Surrogate-model predictions

| formula | functional | remark | work of separation [J/m²] |
|---|---|---|---|
| I4/mcm Hf2Ge(211) on P6/mmm ThNi2(0001) | ML-predicted r2SCAN+rVV10 | - | 4.3 |
| TaB(001) (Cmcm)/TbAs(100) (Fm-3m) stack | ML-predicted r2SCAN+rVV10 | - | 2.1 |
| Mo(111) (Im-3m)/In6S7(001) (P21/m) stack | ML-predicted r2SCAN+rVV10 | this method failed a lab check: work of separation | 2.7 |
| Fm-3m Pd(111) on R-3m MoB2(10-14) | ML-predicted r2SCAN+rVV10 | - | 3.9 |
| Hf(0001) (P63/mmc)/Xe(111) (Fm-3m) stack | ML-predicted r2SCAN+rVV10 | this method failed a lab check: work of separation | 0.2 |
| Ag(001)–YTaO4(−111) interface | ML-predicted r2SCAN+rVV10 | this method failed a lab check: a work of adhesion's change between two substrates | 0.7 |
| TiN(100) (Fm-3m)/CaMg2Sb2(10-11) (P-3m1) stack | ML-predicted r2SCAN+rVV10 | this method failed a lab check: work of separation | 0.7 |
| Ru5Si3(110) (Pbam)/BaCu2Se2(100) (Pnma) stack | ML-predicted r2SCAN+rVV10 | this method failed a lab check: work of separation | 2.7 |
| InGaO3(10-12) (P63/mmc)/Pr2O3(0001) (P-3m1) stack | ML-predicted r2SCAN+rVV10 | - | 1.6 |
| P4/mbm Mo3B2(100) on P63/mmc Ti(10-11) | ML-predicted r2SCAN+rVV10 | - | 5.6 |
| Pnma SrCaGe(001) on Pmc21 AlGaN2(100) [wurtzite (11-20)] | ML-predicted r2SCAN+rVV10 | - | 1.2 |
| Cd(10-10) (P63/mmc)/Dy2O2Te(103) (I4/mmm) stack | ML-predicted r2SCAN+rVV10 | this method failed a lab check: work of separation | 0.7 |
| BaMg2Bi2(0001) (P-3m1)/KPrS2(10-14) (R-3m) stack | ML-predicted r2SCAN+rVV10 | - | 0.7 |
| Pm-3m ScRh3(110) on R3m NiS(02-21) | ML-predicted r2SCAN+rVV10 | - | 3.1 |
| P-4m2 AlInAs2(112) [zincblende (110)] on Fm-3m ThO2(110) | ML-predicted r2SCAN+rVV10 | - | 1.4 |
| Ta2B(101) (I4/mcm)/Sb2Te(0001) (P-3m1) stack | ML-predicted r2SCAN+rVV10 | - | 2.4 |